Calculated results with some random noise added

Crystal & Symmetry & Case & Functional & Remark & Result \\
\hline
baddeleyite-type HfO2 & - & Si at a site normally held by Hf next to Y at a site normally held by Hf & approximate HSE06 & - & charge transition level (0/-1) below the conduction band minimum 4.87 eV \\
wurtzite GaN & - & Zn_Ga-F_i complex & approximate HSE06 & Zn_Ga–F_i can rearrange into a lower defect; F_i can rearrange into a lower defect & binding energy, neutral complex from neutral partners 0.83 eV \\
Hf0.5Zr0.5O2 in hafnia's polar orthorhombic form, with Hf and Zr in alternate (001) planes & - & La on Zr's site next to La on Zr's site & approximate HSE06 & La_Zr–La_Zr(0) has rearranged away from the named sites; the host may rearrange around La_Zr–La_Zr(0) & transition level above valence band (0/-2) 0.61 eV \\
InGaZnO4 & P2/m & single O interstitial and the Hf-on-In substitution side by side, an ordered alloy & approximate HSE06 & - & +2/+1 thermodynamic level below the CBM 2.27 eV \\
MgO & - & Ga on Mg moving with a neighbouring V_Mg, q = -1, rock-salt & approximate r2SCAN & - & migration enthalpy (in all three dimensions) 2.16 eV \\
α-Al2O3 & - & Ge at a site normally held by Al immediately neighbouring the Zr-on-Al substitution & approximate HSE06 & - & neutral binding energy 2.26 eV \\
C & Fd-3m & As on C's site next to N on C's site & approximate HSE06 & - & binding energy (positive if they attract) (Fermi level at mid-gap) -0.2 eV \\
rhombohedral LaAlO3 & - & Sr replacing a La atom beside Ca substituting for La & approximate HSE06 & - & CBM-referenced depth of ε(-1/-2) 5.32 eV \\
low quartz (SiO2) & - & nearest-neighbor pair of P replacing a Si atom and Ga in place of one Si atom & approximate HSE06 & - & binding energy with the Fermi level at mid-gap 1.84 eV \\
bulk 2H-MoS2 & - & nearest-neighbor pair of N in place of one S atom and Cl in place of one S atom & approximate HSE06 & - & stabilization energy of the pair in Cl_S(+1) + N_S(-1) → Cl_S–N_S(0) 0.56 eV \\
SrTiO3 & - & Br interstitial in the +1 charge state, tetragonal & approximate HSE06 & The lowest form's or the saddle's largest moves, in the smaller cell and then in HSE06, add up to over 0.8 Å, so HSE06's value is less sure & hopping barrier for long-range diffusion (in all three dimensions) 1.24 eV \\
alpha-Ge & - & As at a Ge site next to Bi on the Ge site & approximate HSE06 & - & neutral complex dissociation energy 0.47 eV \\
zircon, ZrSiO4 & - & P_Si-V_Si pair & approximate HSE06 & P_Si–v_Si can rearrange into a lower defect & thermodynamic 0/-3 level above the valence band 2.3 eV \\
beta-Si3N4 & P63/m & single Mg atom replacing Si and a single Si atom replacing N side by side & approximate HSE06 & - & energy gain upon Mg_Si(-2) + Si_N(+1) → Mg_Si–Si_N(-1) 0.68 eV \\
orthorhombic Si2N2O & - & interstitial Zn atoms [+2] & approximate r2SCAN & - & kinetic barrier to long-range diffusion (along [0 0 1]) 0.75 eV \\
3C-SiC & - & Al on the Si site paired with an Al_Si substitution & approximate HSE06 & - & position of the 0/-1 level above the VBM 0.09 eV \\